Output of a DFT surrogate (not simulated directly)

ML-r2SCAN predicts that amorphous Ge52Al48 oxynitride with 23% N (remark: a learned potential made the glass) has a predicted E_gap (incl. tail states) of 2.96 eV.
ML-r²SCAN+rVV10 gives amorphous Si71Ni29 oxynitride with 35% N (remark: a learned potential made the glass) an E_form of -1.99 eV per atom.
ML-HSE06 + spin-orbit coupling predicts that the InxAl1−xP (x = 0.6875)/GaAs1−xPx (x = 0.625) heterojunction on InP(001) (remark: this method failed a lab check) has a valence band offset ΔEv (positive if lower in GaAs0.375P0.625) of -0.54 eV.
ML-r2SCAN gives Zr7SiN8 (C2/m, monoclinic) a K0 of 244 GPa.
ML-HSE06 + spin-orbit coupling predicts that the InxGa1−xAs (x = 0.1875)/AlxGa1−xAs (x = 0.0625) heterojunction on InP(001) (remark: this method failed a lab check) has a conduction band offset ΔEc (positive if lower in In0.1875Ga0.8125As) of 0.18 eV.
ML-r²SCAN+rVV10 gives a neutral tellurium-site vacancy (VTe) in LiAgAu2Te4 (I-4, tetragonal) (Te-rich) an energy of formation of 1.16 eV.
ML-HSE06 predicts that W on Nb's site in Ba3MgNb2O9 (P-3m1) (remark: further charges may be stable) has an acceptor ionization energy (0/-1) of 4.06 eV.
ML-r2SCAN gives Hf3Rh2C2 (P4/m, tetragonal) an electron-phonon resistivity at 300 K of 34.3 uOhm cm.
ML-PBEsol predicts that Na2Y3Mg6Cr4Te11 (P1, triclinic) has a K0 of 40.9 GPa.
ML-r²SCAN+U predicts that a neutral oxygen-site vacancy (v_O) in iron(III) vanadate-II (O-rich) has an energy of formation of 3.96 eV.
ML-r2SCAN predicts that a neutral S vacancy in Hg2TeS (P-4m2) (S-rich) has an energy of formation of 1.28 eV.
ML-r²SCAN+rVV10 gives TlTaWMoSe6 (P-6) a heat of formation of -0.73 eV per atom.
ML-r2SCAN predicts that Na4TeO4 (P-1, triclinic) has a predicted bandgap of 2.80 eV.
ML-r2SCAN gives amorphous Zr9Hf alloy (remark: a learned potential made the glass; the modulus is about 15% above a fully relaxed glass's) an E of 64 GPa.
ML-r2SCAN gives Sc4Ta5C4N5 (P-3m1, trigonal) an electron-phonon resistivity at 300 K of 44.6 uOhm cm.
ML-HSE06 + spin-orbit coupling gives the InxGa1−xAs (x = 0.1875)/In0.25Al0.5625Ga0.1875As heterojunction on ZnSe(001) (remark: this method failed a lab check) a valence band offset ΔEv (positive if lower in In0.25Al0.5625Ga0.1875As) of 0.29 eV.
ML-r²SCAN+rVV10 predicts that a Cu3SnS4(210) slab (P-43m, cubic) has a surface energy per unit area of 0.72 J m⁻².
ML-r²SCAN+rVV10 gives Be(0001)/VN(001) (rock salt structure) (remark: this method failed a lab check) an ideal work of separation of 1.66 J m⁻².
ML-r2SCAN gives Ra23HgSi8O40 (Pmm2, orthorhombic) a predicted bandgap of 2.38 eV.
ML-HSE06 predicts that Ca4Hf5Ge5N16 (Pmc21, orthorhombic) has an electronic dielectric constant of 5.72.
ML-PBEsol gives Sc4CoAu (P4/mcc, tetragonal) a shear elastic modulus of 15.4 GPa.
ML-r2SCAN predicts that V2RhIr (Amm2, orthorhombic) has a shear elastic modulus of 113 GPa.
ML-r²SCAN+rVV10 predicts that bilayer SiPO3F (remark: this method failed a lab check) has a W_sep of 0.205 J m⁻².
an ML model of a learned potential gives a-Se-Ge-Si (35 at.% Ge and 20 at.% Si, balance Se) a mass density ρm of 4.01 g cm⁻³.
ML-r²SCAN+rVV10 gives Fr2PdI2Cl4 (I4/mmm, tetragonal) a mh* of 0.88 m_0.
ML-r²SCAN+rVV10 with HSE06 band edges gives P-6m2 MoP(10-11) on F-43m AlP(110) (remark: this method failed a lab check) an n-type barrier height of 0.74 eV.
ML-r²SCAN+rVV10 gives a-Sb-Hf-Te (26 at.% Hf and 12 at.% Te, balance Sb) (remark: a learned potential made the glass) a material density of 7.93 g cm⁻³.
ML-r2SCAN predicts that La6CN3F2 (C2/m, monoclinic) has a heat of formation of -1.85 eV per atom.
ML-r²SCAN+rVV10 predicts that a neutral strontium-site vacancy (VSr) in AuSr2Te3 (Immm, orthorhombic) (Sr-rich) has an energy of formation of 5.53 eV.
ML-r²SCAN+rVV10 gives W(110) on ReB2(11−20) (rhenium diboride structure) (remark: this method failed a lab check) an ideal work of separation of 5.91 J m⁻².
ML-HSE06 gives Zn4Rh5Bi5 (P4/mcc) a predicted bandgap of 0.00 eV.
ML-r²SCAN+rVV10 predicts that CaDy14SnS24 (R3) (remark: without LO-TO splitting) has a highest optical phonon frequency at Γ of 338 cm^-1.